However they are worded, all statements below give machine-learned estimates of the named method's results, not calculations or measurements. Some random noise has been added.

Applied to Ni at an interstitial site at the interface between TiOs and Si(111) (remark: an idealized interface), estimated r2SCAN gives the segregation energy per atom (most stable interface position minus a position inside the semiconductor) as -1.61 eV.
For a substitutional S atom in the interfacial region of Ni (fcc)/Si(001) (remark: an idealized interface), the best-site segregation energy at the estimated r2SCAN level of theory is -2.48 eV.
Estimated r2SCAN energy of segregation (dopant at the optimal interface site minus dopant in the semiconductor) for the NbIr/Si(001) interface with the Co_i defect (remark: an idealized interface): about -2.0 eV.
Within estimated r2SCAN, the solute segregation energy (energy with the dopant at its preferred interface site less that with it in the semiconductor) for TaB2 on SiGe(110) with Pt at an interstitial site at the interface (remark: an idealized interface) comes to -2.6 eV.
Using estimated r2SCAN, we find that the segregation energy (negative when the best interface site is more stable than a site inside the semiconductor) for Al occupying one Si site at an interface site in the ZrMo2 (relaxed from COD 1522745)/Si(110) stack (remark: an idealized interface) is -1.5 eV.
Question: For the Co_i defect in the interfacial region of Gd5Si3/Si(111) (remark: an idealized interface), what is the segregation energy (best interface site versus semiconductor bulk, negative values favour pile-up) in estimated r2SCAN? Answer: -2.1 eV.
For a single Sn atom replacing Si sitting between the TiAl (L10) film and the Si(001) surface (remark: an idealized interface), estimated r2SCAN gives the segregation energy (dopant energy at the best interface site minus that inside the semiconductor) as -0.3 eV.
Estimated bulk-to-interface segregation energy for substitutional N on the Si site at the junction of Ta5Si3 and Si(111) (remark: an idealized interface) (estimated r2SCAN): -2.7 eV.
If estimated r2SCAN is used for one O atom in an interstitial position sitting between the Cr film and the Ge(111) surface (remark: an idealized interface), the resulting interfacial segregation energy (energy at the preferred interface site, taking the semiconductor interior as zero) is -1.0 eV.
For the Mo/Si(001) heterointerface hosting a single Mo interstitial (remark: an idealized interface), estimated r2SCAN gives the interface segregation energy (lowest-energy interface site minus semiconductor bulk site) as about -2.70 eV.
Estimated r2SCAN energy of segregation (dopant at the optimal interface site minus dopant in the semiconductor) for Sb on the Si sublattice at the boundary between SiGe(110) and a film of Ni (remark: an idealized interface): -1.0 eV.
We consider S on a host lattice site at the boundary between SiGe(110) and a film of V3Ge (remark: an idealized interface), for which the estimated r2SCAN segregation energy (best interface site versus semiconductor bulk, negative values favour pile-up) is about -2.6 eV.
The value we adopt for the estimated r2SCAN dopant segregation energy (positive if the dopant prefers the semiconductor interior to every interface site) of an extra N atom between lattice sites placed at the amorphous Zr0.9Y0.1O1.95-on-Si(001) interface (remark: an idealized interface; a learned potential made the glass) is -1.9 eV.
Density functional theory with estimated r2SCAN puts the segregation energy (dopant energy at the best interface site minus that inside the semiconductor) for the Mn interstitial at the interface between TaSi2 and SiGe(110) (remark: an idealized interface) at about -2.6 eV.
The estimated r2SCAN functional places the interface segregation energy for an interface between amorphous Y0.8Al0.2O1.5 and Si(001) containing the Sc_i defect (remark: an idealized interface; a learned potential made the glass) at -3.2 eV.
Going by estimated r2SCAN, the segregation energy (final minus initial energy as the dopant leaves the semiconductor interior for the best interface site) for Te occupying one Si site at the TaB2/Si(110) interface (remark: an idealized interface) should be -2.9 eV.
The value we adopt for the estimated r2SCAN segregation energy of an extra S atom between lattice sites located at the Si(001)/amorphous Al2Hf2O7 boundary (remark: an idealized interface; a learned potential made the glass) is -2.4 eV.
For reference, the estimated r2SCAN best-site segregation energy (interface minus semiconductor interior) for substitutional In on the Si site at the interface that Si(110) forms with IrSi (MnP type) (remark: an idealized interface) is about -1.8 eV.
